Learned estimates of DFT results for possibly hypothetical materials (not first-principles results)

formula & space group & theory & result \\
\hline
tetragonal Ga1 Ru2 & No. 139 & ML-r²SCAN, quasi-harmonic to first order & average linear CTE at 300 K (r2SCAN) 8.4 ppm/K \\
monoclinic Mo7 N8 & No. 10 & ML-DFT-r2SCAN & α$_V$/3 at 300 K 5.6 ppm/K \\
GeB31CN31 & R3m & ML-r²SCAN, quasi-harmonic to first order & average linear CTE at 300 K (r2SCAN) 2.1 ppm/K \\
Sr3Au9Ga2 & C2/m & ML-r²SCAN, quasi-harmonic to first order & average linear CTE at 300 K (r2SCAN) 18.1 ppm/K \\
triclinic Al5 Se7 & No. 2 & ML-r²SCAN+rVV10, quasi-harmonic to first order & average linear CTE at 300 K (r2SCAN) 10.8 ppm/K \\
monoclinic B2 Be1 C4 & No. 8 & ML-r²SCAN, quasi-harmonic to first order & average linear CTE at 300 K (r2SCAN) 3.1 ppm/K \\
Sr10Li3Mn5O22 & P-1 & ML-r²SCAN+U & α$_V$/3 at 300 K 13.4 ppm/K \\
trigonal Ga2 Rh1 & No. 164 & ML-r²SCAN, quasi-harmonic to first order & average linear CTE at 300 K (r2SCAN) 12.9 ppm/K \\
orthorhombic Bi2 O2 Sr5 & No. 55 & ML-DFT-r2SCAN & α$_V$/3 at 300 K 14.9 ppm/K \\
monoclinic Al2 Ge2 La3 & No. 12 & ML-r²SCAN, quasi-harmonic to first order & average linear CTE at 300 K (r2SCAN) 11.6 ppm/K \\
tetragonal Gd2 Hg1 Rh2 & No. 127 & ML-DFT-r2SCAN & α$_V$/3 at 300 K 12.7 ppm/K \\
hexagonal C1 Er4 N3 Ta4 & No. 194 & ML-r²SCAN, quasi-harmonic to first order & average linear CTE at 300 K (r2SCAN) 6.2 ppm/K \\
tetragonal Ca1 Cl1 O2 Pr1 & No. 107 & ML-r²SCAN+rVV10, quasi-harmonic to first order & average linear CTE at 300 K (r2SCAN) 15.8 ppm/K \\
cubic Al1 C1 Ca3 & No. 221 & ML-r²SCAN, quasi-harmonic to first order & average linear CTE at 300 K (r2SCAN) 13.5 ppm/K \\
CuAuInAlTe4 & I-4 & ML-r²SCAN, quasi-harmonic to first order & average linear CTE at 300 K (r2SCAN) 8.7 ppm/K \\
orthorhombic Hf1 N3 Ti2 & No. 71 & ML-r²SCAN, quasi-harmonic to first order & average linear CTE at 300 K (r2SCAN) 7.3 ppm/K \\